Machine-learning estimates, not calculations

When a cubic SrF₂(110)/β-BaCu₄S₃(011) stack is calculated with estimated r2SCAN+rVV10, the work of separation W_sep is 0.44 J m⁻².

When a cubic SrTiO₃(110)/trigonal Si₃N₄(101̄0) stack is calculated with estimated r2SCAN+rVV10, the work of separation W_sep is 2.89 J m⁻².

We ran estimated r2SCAN+rVV10 on a perovskite SrBiO₃(010)/monoclinic TiS₃(101̄) stack and found that its work of separation W_sep is 0.83 J m⁻².

We ran estimated r2SCAN+rVV10 on a rhombohedral NaErS₂(101̄4)/tetragonal Si₃Ge(110) [diamond structure (100)] stack and found that its work of separation W_sep is 0.93 J m⁻².

When a tetragonal Ti₅Te₄(100)/cubic PbS(110) stack is calculated with estimated r2SCAN+rVV10 (remark: this method failed a lab check: work of separation), the work of separation W_sep is 0.41 J m⁻².

We ran estimated r2SCAN+rVV10 on Pnma YCuS2(100) on Cmcm Sr3Sn2O7(100) and found that its work of separation W_sep is 0.77 J m⁻².

We ran estimated r2SCAN+rVV10 on Pm-3m LaCd(100) on Fm-3m Th(100) and found that its work of separation W_sep is 1.74 J m⁻².

When a tetragonal CuInSe₂(110)/cubic Li₂S(110) stack is calculated with estimated r2SCAN+rVV10, the work of separation W_sep is 1.03 J m⁻².